Learned estimates of DFT results for known or invented materials (not first-principles results).

[ML-r2SCAN+rVV10] cubic manganese hafnium sulfide MnHf₂S₄ in Fd3̄m: bulk elastic modulus = 88 GPa
[ML-r2SCAN] PdInBi in F-43m: bulk elastic modulus = 82 GPa